crystal  method  remark  tensile modulus [GPa]
glassy Si₀.₉₇Zr₀.₀₃O₀.₅₂₈N₀.₉₈₁  ML-r2SCAN+rVV10  a learned potential made the glass  195
amorphous Si63Sr24B13 oxynitride with 47% N  ML-r2SCAN+rVV10  a learned potential made the glass  95
amorphous Al54Ge29Li17 oxide  ML-r2SCAN+rVV10  a learned potential made the glass  111
glassy 34.5B₂O₃·59.2SrO·6.3Y₂O₃  ML-r2SCAN+rVV10  a learned potential made the glass  57
melt-quenched amorphous Fe₅₉Zr₂₉Ga₇P₅  ML-DFT (r2SCAN)  a learned potential made the glass; the modulus is about 15% above a fully relaxed glass's  111
glassy Si₅₆H₄₄ (at.%, 2.182 g/cm3)  ML-r2SCAN+rVV10  a learned potential made the glass  86
glassy Ge₃₁Se₂₅S₄₄  ML-r2SCAN+rVV10  a learned potential made the glass  14.6
glassy Si₀.₅₆Al₀.₃₇Y₀.₀₇O₀.₅₈N₀.₈  ML-r2SCAN+rVV10  a learned potential made the glass  182